Estimates, from a fitted model

For each compound: ML-estimated band gap [eV]; ML-estimated volume per atom [Å³]; ML-estimated highest optical mode frequency [cm-1]
Mn0.98Hg0.02Te | 1.5 26 184
calcium strontium oxide (Ca0.6Sr0.4O) | 6.3 15.1 415
calcium strontium tin oxide (Ca3.96Sr0.04Sn3O10) (#139) | 4.6 12.8 761
AlAgHg2H4S6 | 2.5 18.7 1892
AsSe2 | 1.7 26 292
GaAs0.35P0.65 | 2.1 21 371
calcium zinc arsenide (Ca2ZnAs2) | 1.5 24 250
cesium mercury telluride (Cs2Hg3Te4) | 1.8 37 170
TaAsS4 | 1.5 22 456
GaSe0.41Te0.59 | 1.6 27 297
scandium cobalt oxide (ScCoO3) | 1.7 9.4 690
magnesium manganese sulfide (Mg0.96Mn0.04S) | 4.5 17.7 288
EuSbCuTe3 | 0.72 30 177
molybdenum samarium selenide (Mo0.82Sm0.18Se2) | 0.77 21 338
AgIn2S2Sb | 0.9 27 298
Cs2AgBiBr5.87I0.13 | 2.2 36 178
europium neodymium vanadium oxide (Eu0.3Nd0.7VO4) | 3.1 14.3 912
rubidium cesium neodymium chloride (Rb1.5Cs1.5NdCl6) (#225) | 6.3 38 262
potassium lithium sodium telluride (KLi0.8Na0.2Te) | 2.8 31 326
AgSbTeS | 0.63 25 255
copper hafnium selenide (Cu4Hf3Se14) | 1.0 22 253
GaAsS4 | 2.8 24 439
CsSrPS4 | 3.9 28 578
Ga2BiS4 | 1.9 24 413